Estimates, from a fitted model

# ML-estimated elastic constant C44 [GPa]; ML-estimated formation enthalpy [eV/at.]; ML-estimated Debye temperature Θ_D [K]; ML-estimated melting point [K]; ML-estimated highest zone-center phonon frequency [cm⁻¹]
Pb0.41Bi0.59: 11.0 -0.05 105 501 90.5
RuAgPt2 (P4/mmm, tetragonal): 99 0.08 276 1597 216
GdCo2B2C: 73 -0.48 488 1951 1043
ordered Mg2Si0.3Ge0.7: 46.6 -0.33 498 1350 278
Ti0.22V0.78: 39.6 -0.05 340 1820 284
Al0.08B0.92P: 158 -0.53 893 2148 812
Zr0.2Ti0.8C0.91: 170 -0.98 846 3217 677
Cu0.97Au0.03: 75 -0.01 333 1296 258